According to ML-r2SCAN, crystalline Pt3W in contact with a-HfO2, interfacial oxygen 7 nm⁻² (remark: a learned potential made the glass) has an unrelaxed work of adhesion of 2.57 J m⁻².